These calculated values have been blurred a little, so none is exact

With approximate HSE06, we obtain for the vacancy–Mg complex (V_O–Mg_Hf) in ferroelectric orthorhombic HfO₂ a transition level below conduction band (-1/-2) of 1.49 eV.

With approximate HSE06, we obtain for N on O's site next to P on Si's site in HfSiO4 in I41/amd a transition level below conduction band (0/-2) of 1.1 eV.

Calculations on the Ti–Si complex (Ti_Zr–Si_Zr) in monoclinic ZrO₂ in P2₁/c, monoclinic with approximate HSE06 yield a transition level below conduction band (+1/0) of 4.67 eV.

Calculations on the Zn–In complex (Zn_Sn–In_Sn) in rutile SnO₂ in P4₂/mnm, tetragonal with approximate HSE06 (remark: the host may rearrange around In_Sn–Zn_Sn(-1)) yield a transition level below conduction band (-1/-2) of 0.77 eV.